Approximate values: calculated results with some random noise added.

For P replacing Si paired with a missing Si atom in alpha-quartz silicon dioxide (P3_221, trigonal) (remark: P_Si–v_Si(-3) may not be converged; v_Si(-4) may not be converged), the approximate DFT-r2SCAN binding energy of the complex for (P_{Si}–v_{Si})^{3-} formed from P_{Si}^{1+} + v_{Si}^{4-} (> 0 is attractive) is 4.02 eV.
Approximate DFT-HSE06 predicts the binding energy of the complex for Fermi level at the valence band maximum (> 0 is attractive) for Li replacing Ga paired with S replacing N in wurtzite gallium(III) nitride to be 1.62 eV.
For the binding energy of the complex for (B_{N}–Si_{B})^{3-} formed from B_{N}^{2-} + Si_{B}^{1-} (> 0 is attractive) for B on N's site next to Si on B's site in h-BN (P63/mmc) (remark: B_N–Si_B(-3) may not be converged), the approximate DFT-HSE06 value is about 0.24 eV.
If approximate DFT-r2SCAN is used for La replacing Hf paired with Si replacing Hf in monoclinic hafnium dioxide (remark: some electrons of La_Hf–Si_Hf(-3) may be the host's own; some electrons of Si_Hf(-2) may be the host's own), the resulting binding energy of the complex for (La_{Hf}–Si_{Hf})^{3-} formed from La_{Hf}^{1-} + Si_{Hf}^{2-} (> 0 is attractive) is 0.1 eV.
